Estimates, from a fitted model

For each compound: ML-estimated energy gap [eV]; ML-estimated bulk modulus K [GPa]
YbSrAgTe3 is 1.14 38.8
KVAs2O7 (C2, #5) is 2.30 41.2
Zn2AsN3 is 2.85 165
CsAg4.97Cu0.03Te3 is 0.64 32.5
H10CuSn6Cl is 2.28 20.6
Cu1.92O0.99N0.0864Cr0.0036 is 2.44 103
Rb2LiAsS4 is 2.86 19.8
EuBaGeS4 is 2.37 38.6
AuBr3O9 is 2.71 17.9
PtNiO2 is 1.43 221
RbGa0.41In0.59Te2 is 1.68 17.3
CaCe2Se4 is 1.86 59
SiO0.6S1.4 is 4.83 24.6
Sr2HN (I41/amd, #141) is 1.90 48.9
La4Zr1.5Hf1.5S6O6 is 2.26 103
NaGaN0.1C1.9O6 is 5.15 76
NdAgMg0.05Zn0.95As2 is 0.59 68
Dy3Al0.115Ga0.385SiS7 is 2.63 73
CsCuPSe3 is 1.89 19.3
AlP0.85Sb0.15 is 1.88 83
AlLuNiO4 is 3.51 176
K2EuCl4 is 3.53 20.9
AsCl3O (Pnma, #62) is 3.86 9.2
AgGa0.4In0.6Se2 is 1.47 47.5
RbGa5S6 is 2.85 28.6
Zn2AgSbSe4 is 1.42 42.7
K2SiSb2 is 1.24 18.7
LaAgO2 is 3.60 94
Ba2Al3Bi3Se11 is 1.41 29.7
KAsCrO6 is 2.08 33.4
Sm3Co(SO)3 (P-1, #2) is 1.41 102
Ag0.98Cu0.02Se is 0.79 44.2